Learned estimates of DFT results for possibly hypothetical materials (not first-principles results).

Q: What does ML-DFT-r2SCAN give for the dilute limit of Bi doping in cubic Ni (Pm3̄n)?
A: The enthalpy of dissolution of the solute from its elemental form is 1.72 eV.